{"compound": "Si-Ta-Sr-O glass (cation ratio Si:Ta:Sr = 68:17:15)", "method": "ML-r2SCAN meta-GGA", "remark": "a learned potential made the glass", "formation energy [eV/atom]": -3.0}
{"compound": "stack of two CrS3 monolayers", "method": "ML-r²SCAN+rVV10", "remark": "this method failed a lab check", "work of separation [J/m²]": 0.33}
{"compound": "diamond (100) covered by Hf2Si", "method": "ML-r²SCAN with HSE06 band edges", "remark": "this method failed a lab check", "electron barrier [eV]": 3.9}
{"compound": "HfO2–crystalline HfN interface", "method": "ML-r2SCAN meta-GGA", "remark": "a learned potential made the glass", "unrelaxed work of separation [J/m²]": 2.8}
{"compound": "GdSn2TaV8O28", "space_group": "P2_1", "method": "ML-r²SCAN+D4", "formation energy [eV per atom]": -2.6}
{"compound": "Ge2Si", "space_group": "P-1", "method": "ML-r2SCAN meta-GGA", "remark": "without LO-TO splitting", "highest zone-center phonon [cm⁻¹]": 436}
{"compound": "CoNi15Zn4", "space_group": "P4/mmm", "method": "ML-r2SCAN meta-GGA", "plasma frequency [eV]": 4.7}
{"compound": "Sr4InO5", "space_group": "P4/nbm", "method": "ML-r2SCAN meta-GGA", "shear modulus [GPa]": 48}
{"compound": "NbIn3Cu2Rh8S16", "space_group": "Amm2", "method": "ML-r2SCAN meta-GGA", "plasma frequency [eV]": 1.0}
{"compound": "RhGa2In(BO3)4", "space_group": "C2", "method": "ML-r2SCAN meta-GGA", "electron effective mass [electron masses]": 4}
{"compound": "ZnTi3O6", "space_group": "C2/m", "system": "neutral V_Ti, Ti-rich", "method": "ML-r2SCAN meta-GGA", "formation energy [eV]": 2.7}
{"compound": "amorphous Sb18Ge25Ga41Se16", "method": "an ML model of a learned potential", "density [g/cm³]": 5.1}
{"compound": "Si31.6Ta3.9O47.7N16.8 glass", "method": "an ML model of a learned potential", "density [g/cm³]": 3.1}
{"compound": "AlN (0001) covered by TiSi2", "method": "ML-r²SCAN with HSE06 band edges", "remark": "this method failed a lab check", "electron barrier [eV]": 2.7}
{"compound": "KNbO3–AgTaO3 heterointerface on a (001) Y0.5Bi0.5Sc0.5Lu0.5O3 substrate", "method": "an ML model of a dielectric-dependent hybrid + SOC", "remark": "this method failed a lab check", "electron barrier from the first layer into the second [eV]": 0.8}
{"compound": "K2CuAs2", "space_group": "C2/m", "method": "ML-HSE06 hybrid DFT", "predicted band gap [eV]": 0.2}